Surrogate-model predictions

Within ML-r2SCAN+rVV10, Pm-3m Ti3AlC(110) on P63mc PbI2(0001) (remark: this method failed a lab check: work of separation) is found to have a work of separation of 1.4 J/m².
Within ML-r2SCAN+rVV10, a Pnma MoO<sub>3</sub>(100)/I-42d CuInSe<sub>2</sub>(101) stack is found to have a work of separation of 0.3 J/m².